Calculated results with some random noise added

Within approximate r2SCAN, migration of the Pd interstitial in zinc-blende boron nitride [F-43m, no. 216] (2+ charge state, unpaired electrons: 2) (remark: If the spin changes on the way, to 0 unpaired electrons, the barrier in r2SCAN could be as low as 2.29 eV; In HSE06 the form with 0 unpaired electrons is 0.10 eV lower, and its own barrier is 2.36 eV) is found to have a migration barrier in all three dimensions of 2.36 eV. Ge migration by the vacancy mechanism in BAs [F-43m] (zinc-blende, on B's site, paired with a vacancy of B, charge -2) was studied in approximate HSE06, where its migration barrier in all three dimensions equals 3.79 eV. Au migration by the interstitial mechanism in WS2 [P63/mmc] (bulk 2H, charge +1) was studied in approximate r2SCAN (remark: r2SCAN's barrier changed by -0.10 eV from the smaller supercell to the larger, so it may not be converged in the cell's size), where its migration energy barrier Em parallel to the (0 0 1) plane equals 0.19 eV. Be migration by the interstitial mechanism in Si3N4 [P63/m] (β-phase, charge +2) was studied in approximate HSE06, where its migration energy barrier along the [0 0 1] direction equals 0.33 eV. Migration of the Au interstitial in tetragonal stannous oxide [P4/nmm, no. 129] (1+ charge state) was studied in approximate r2SCAN, where its migration energy barrier Em parallel to the (0 0 1) plane equals 0.41 eV. Ga migration by the vacancy mechanism in Si [Fd-3m] (diamond-cubic, on Si's site, paired with a vacancy of Si, charge 0, unpaired electrons: 1) was studied in approximate r2SCAN, where its migration barrier in all three dimensions equals 1.27 eV. Within approximate r2SCAN, vacancy-mediated Cu diffusion on the Zn sublattice in ZnTe (zinc telluride) (2- charge state, unpaired electrons: 1) (remark: At the lowest form or the saddle a carrier is only weakly bound, and spreads over much of the supercell) is found to have a migration barrier in all three dimensions of 1.57 eV. Migration of the Hf interstitial in GaN (gallium(III) nitride) (2+ charge state) was studied in approximate r2SCAN (remark: In r2SCAN a form with the displaced host atom further from the guest, or the host further rearranged, lies up to 0.1 eV below the lowest compact form), where its migration energy barrier Em parallel to the (0 0 1) plane equals 1.81 eV. Migration of the K interstitial in rutile germanium oxide [P42/mnm, no. 136] (1+ charge state) was studied in approximate HSE06, where its migration energy barrier along the [0 0 1] direction equals 0.07 eV. Migration of the Na interstitial in cuprite dicopper oxide [Pn-3m, no. 224] (1+ charge state) was studied in approximate r2SCAN, where its migration barrier in all three dimensions equals 0.37 eV. Ti migration by the interstitial mechanism in Sc2O3 [Ia-3] (bixbyite, charge +2, unpaired electrons: 2) was studied in approximate r2SCAN, where its migration barrier in all three dimensions equals 1.58 eV. Migration of the Zn interstitial in wurtzite beryllia [P63mc, no. 186] (neutral charge state) was studied in approximate r2SCAN, where its migration energy barrier Em parallel to the (0 0 1) plane equals 1.19 eV. Vacancy-mediated Mg diffusion on the Zn sublattice in ZnO (zinc(II) oxide) (2- charge state) was studied in approximate r2SCAN, where its migration energy barrier Em parallel to the (0 0 1) plane equals 0.72 eV. Au migration by the interstitial mechanism in SiC [F-43m] (3C, charge +1) was studied in approximate r2SCAN, where its migration barrier in all three dimensions equals 1.91 eV. Migration of the Ru interstitial in GaAs (gallium(III) arsenide) (neutral charge state, unpaired electrons: 2) was studied in approximate r2SCAN (remark: The search reached its limit of time before it had tried every likely hop, so a lower path is likelier than usual), where its migration barrier in all three dimensions equals 0.64 eV. Migration of the vanadium interstitial in rhombohedral lanthanum aluminum oxide [R-3c, no. 167] (2+ charge state, unpaired electrons: 3) was studied in approximate r2SCAN, where its migration energy barrier along the [1 2 -1] direction equals 1.27 eV. Within approximate r2SCAN, migration of the B interstitial in Au (gold) is found to have a migration barrier in all three dimensions of 0.03 eV. Ge migration by the vacancy mechanism in In2O3 [Ia-3] (bixbyite, on In's site, paired with a vacancy of In, charge -2) was studied in approximate HSE06, where its migration barrier in all three dimensions equals 2.17 eV. Vacancy-mediated Sc diffusion on the Al sublattice in AlN (aluminium nitride) (3- charge state) was studied in approximate r2SCAN, where its migration energy barrier Em parallel to the (0 0 1) plane equals 2.63 eV. C migration by the vacancy mechanism in La2O3 [P-3m1] (hexagonal, on O's site, paired with a vacancy of O, charge 0) was studied in approximate HSE06, where its migration energy barrier Em parallel to the (0 0 1) plane equals 1.01 eV. Vacancy-mediated Sn diffusion on the W sublattice in W (wolfram) was studied in approximate r2SCAN, where its migration barrier in all three dimensions equals 2.01 eV. Within approximate r2SCAN, migration of the Ni interstitial in orthorhombic disilicon dinitride oxide [Cmc21, no. 36] (neutral charge state) is found to have a migration energy barrier along the [0 0 1] direction of 0.53 eV. Ti migration by the interstitial mechanism in InP [F-43m] (zinc-blende, charge +4) was studied in approximate r2SCAN, where its migration barrier in all three dimensions equals 1.58 eV. Within approximate r2SCAN, migration of the Ti interstitial in ordered zinc-blende In0.5Ga0.5As [P-4m2, no. 115] (2+ charge state, unpaired electrons: 2) is found to have a migration energy barrier Em parallel to the (0 0 1) plane of 0.85 eV.